All values below are estimates from a machine-learned model of what the named method would give, not calculations or measurements. Some random noise has been added.

For the E<sub>b</sub> (neutral defects, isolated defects minus complex) for a vacancy of Al next to Sc on Al's site in theta-Al2O3 (C2/m), the ML-estimated hybrid DFT (HSE06) value is 0.18 eV.
Within the ML-estimated hybrid DFT (HSE06) approximation, the complex binding energy (> 0 is attractive) for neutral defects for silicon substituting for oxygen neighboring tin substituting for copper (Si(O)–Sn(Cu)) in cuprite Cu2O takes the value 1.30 eV.
The table lists the ML-estimated hybrid DFT (HSE06) Eb (positive if bound) for neutral pair from neutral constituents for Cu at an interstitial site paired with Hf at an interstitial site (Cu_{i}–Hf_{i}) in rutile SnO2 (P4_2/mnm) as about -0.71 eV.
The predicted binding energy of the complex for neutral pair from neutral constituents (positive = bound) for a defect pair of Ru substituting for Ti and Cu at an interstitial site in rutile (TiO2), using ML-estimated hybrid DFT (HSE06), is 2.78 eV.
Using ML-estimated hybrid DFT (HSE06), we find that the E_bind for neutral defects (isolated defects minus complex) for a vacancy of B next to interstitial C in cubic BAs (F-43m) is about 3.9 eV.
The ML-estimated hybrid DFT (HSE06) data give the binding energy (positive if they attract) (between neutral defects) for a defect pair of copper substituting for tungsten and interstitial palladium in 2H-WSe2 as about 1.9 eV.
With ML-estimated hybrid DFT (HSE06), the binding energy (positive if they attract) (between neutral defects) for In on B's site next to interstitial Cl in cubic BAs (F-43m) is 0.74 eV.
Method: ML-estimated hybrid DFT (HSE06); property: binding energy (positive if they attract) (between neutral defects); structure: an Al interstitial defect next to a missing Zn atom (Al_{i}–V_{Zn}) in zincblende zinc monoselenide (F-43m); value: 5.76 eV.
As for interstitial O neighboring a Cr-on-Ga substitution (O_i–Cr_Ga) in ZnGaInO4 (P2/m, ordered alloy), the pair binding energy (isolated defects minus complex) for neutral defects with ML-estimated hybrid DFT (HSE06) comes out at 1.15 eV.
The predicted binding energy (positive if they attract) (between neutral defects) for the Zr-Ta pair (Zr_Sc–Ta_i) in C-type scandia, using ML-estimated hybrid DFT (HSE06), is 0.29 eV.
Evaluating the E_b (neutral defects, energy cost of separating the pair) for a nearest-neighbor Fᵢ–Pd_Zn pair in cubic ZnTe with ML-estimated hybrid DFT (HSE06) gives 1.99 eV.
The ML-estimated hybrid DFT (HSE06) number for the pairing energy (neutral pair from neutral constituents, positive if bound) of the S_i–V_Al pair in zinc-blende aluminum arsenide (F-43m) is 3.1 eV.
The ML-estimated hybrid DFT (HSE06) prediction for the binding energy (positive if they attract) (between neutral defects) of a defect pair of a Sb dopant on a W site and a Li dopant on a W site in 2H-WS2 (P63/mmc) is 0.9 eV.
Question: For $\mathrm{Sb_{O}}$-$\mathrm{N_{i}}$ in cubic In$_{2}$O$_{3}$, what is the binding energy (positive if they attract) (between neutral defects) in ML-estimated hybrid DFT (HSE06)? Answer: 2.6 eV.
The ML-estimated hybrid DFT (HSE06) data give the E_bind (neutral pair from neutral constituents, isolated defects minus complex) for a pair made of nitrogen substituting for antimony and the iron interstitial in GaSb as 1.86 eV.
